Machine-learning estimates, not calculations

Calculations on the Ge-Fe pair (Ge_Al–Fe_Al) in alpha-Al₂O₃ (No. 167) with ML-predicted DFT-HSE06 yield a pair binding energy (isolated defects minus complex) for neutral pair from neutral constituents of 2.32 eV.
Calculations on the Cu-C pair (Cu_Hf–C_Hf) in HfO₂ (No. 29) with surrogate DFT-HSE06 yield a pair binding energy (isolated defects minus complex) for C_Hf[4-] + Cu_Hf[3-] ⇌ (C_Hf–Cu_Hf)[7-] of -0.72 eV.
With ML-DFT-HSE06, we obtain for the N-Cu pair (N_Sb–Cu_Ga) in zinc-blende GaSb (No. 216) a pair binding energy (isolated defects minus complex) for Cu_Ga[0] + N_Sb[0] ⇌ (Cu_Ga–N_Sb)[0] of 0.17 eV.
Calculations on Mg on Zr's site next to a vacancy of Zr in HfZrO4 (Pc) (an ordered alloy) with ML-estimated DFT-HSE06 (remark: shallow levels aren't counted) yield a triple acceptor level (3-/2-) below Ec of 3.59 eV.
With surrogate DFT-r2SCAN, we obtain for interstitial Ge (Geᵢ) diffusion in orthorhombic F₃Y (No. 62) (+2 charge state) a migration barrier of 1.49 eV.
Calculations on Ag on Si's site next to As on Si's site in 4H-SiC (P63mc) with surrogate DFT-HSE06 yield a pair binding energy (isolated defects minus complex) for Ag_Si[2-] + As_Si[1+] ⇌ (Ag_Si–As_Si)[1-] of 0.92 eV.
Calculations on Li on Ga's site next to Ta on Ga's site in wurtzite GaN (P63mc) with ML-predicted DFT-HSE06 yield a pair binding energy (isolated defects minus complex) for neutral pair from neutral constituents of 5.93 eV.
With ML-predicted DFT-HSE06, we obtain for interstitial Te (Teᵢ) diffusion in α-quartz GeO₂ (No. 152) (neutral) a migration barrier of 0.89 eV.
With ML-predicted DFT-HSE06, we obtain for the Ni-vacancy pair (Niᵢ–V_S) in zinc-blende SZn a pair binding energy (isolated defects minus complex) for V_S[2-] + Niᵢ[0] ⇌ (V_S–Niᵢ)[2-] of 1.26 eV.
Calculations on the Mg-In pair (Mg_Zr–In_Zr) in monoclinic O₂Zr with ML-estimated DFT-HSE06 yield a pair binding energy (isolated defects minus complex) for In_Zr[1-] + Mg_Zr[2-] ⇌ (In_Zr–Mg_Zr)[3-] of -0.26 eV.
With ML-predicted DFT-r2SCAN, we obtain for migration of the In_Ti–V_Ti pair in rock-salt CTi (No. 225) a migration barrier of 5.49 eV.
Calculations on the Sc-As pair (Sc_Al–As_N) in wurtzite AlN (No. 186) with ML-DFT-HSE06 (remark: shallow levels aren't counted) yield a triple donor level (2+/3+) above Ev of 0.55 eV.
Calculations on the Cu-Al pair (Cuᵢ–Al_Ga) in CuAu-I ordered As₂GaIn (No. 115) (ordered alloy phase) with ML-DFT-HSE06 yield a pair binding energy (isolated defects minus complex) for Fermi level at the conduction band minimum of 0.02 eV.
Calculations on Te on Ge's site next to interstitial C in diamond-cubic Ge (Fd-3m) with estimated DFT-HSE06 yield a pair binding energy (isolated defects minus complex) for Fermi level in the middle of the gap of 0.64 eV.
Calculations on the vacancy-S pair (V_Si–S_N) in β-N₄Si₃ with ML-estimated DFT-HSE06 yield a pair binding energy (isolated defects minus complex) for Fermi level at the conduction band minimum of 1.91 eV.
With ML-DFT-r2SCAN, we obtain for interstitial K (Kᵢ) diffusion in hexagonal BN (No. 194) (+1 charge state) a migration barrier of 0.31 eV.